# Machine-learning estimates for real and hypothetical materials (not first-principles results)

[ML-r2SCAN shifted to the HSE06 gap] Li4PtGeO6 [C2]: onset of direct absorption at 1 per μm = 4.57 eV
[ML-r2SCAN+U shifted to the HSE06 gap] Ba2CoMoO6 [C2/m]: onset of direct absorption at 1 per μm = 3.03 eV